Machine-learning estimates, not calculations

ML-HSE06 gives an empty O lattice site next to the Ga_Al substitutional defect in rhombohedral LaAlO3 in R-3c a binding energy (positive if they attract) (Fermi level at the conduction band's bottom) of 0.74 eV.
ML-HSE06 gives Ti substituting for Ga directly beside Ga at an interstitial site in monoclinic Ga2O3 (remark: shallow levels aren't counted) a +3/+1 level relative to the VBM of 3.63 eV.
ML-predicted HSE06 predicts that the Mg_Si-F_i complex in c-Si has a binding energy of the +1 complex of 1.64 eV.
estimated HSE06 gives the C_Si-F_O pair in zircon-type ZrSiO4 a binding energy, neutral complex from neutral partners of 1.59 eV.
ML-estimated HSE06 predicts that the nearest-neighbour pair of Al at a site normally held by Hf and Mo substituting for Hf in HfO2 in Pca21 has a complex binding energy for total charge +2 of 0.35 eV.
ML-HSE06 predicts that the first-neighbour pair formed by the Sb_C substitutional defect and an interstitial Na atom in 4H-SiC (remark: shallow levels aren't counted) has a transition level below conduction band (+2/0) of 0.14 eV.
ML-estimated HSE06 gives a nearest-neighbor pair of a hydrogen interstitial and titanium substituting for zinc in zinc-blende ZnSe a binding energy (positive if they attract) (between neutral defects) of 1.33 eV.
ML-HSE06 gives the 1NN complex of the P monovacancy with the Ca-on-In substitution in zinc-blende InP a binding energy with the Fermi level at the valence band's top of 1.17 eV.
surrogate HSE06 predicts that the nearest-neighbour configuration of As substituting for Al and an interstitial Mn atom in α-Al2O3 (remark: shallow levels aren't counted) has a charge transition level (+6/+5) below the conduction band minimum of 8.06 eV.
estimated HSE06 gives a gallium atom occupying a zinc site paired with sodium on the gallium site in crystalline InGaZnO4, with Ga and Zn ordered in rows a defect-pair binding energy for Ga_Zn(+1) + Na_Ga(0) → Ga_Zn–Na_Ga(+1) of 0.18 eV.
ML-estimated HSE06 gives mobile interstitial Zn, q = 0 in zinc-blende AlAs a hopping barrier for long-range diffusion of 0.88 eV.
estimated HSE06 predicts that the nearest-neighbour pair of substitutional Ca on the Mo site and the F_i defect in 2H-MoS2 in P63/mmc has a reaction energy gain for Ca_Mo(-1) + F_i(-1) → Ca_Mo–F_i(-2) of 0.41 eV.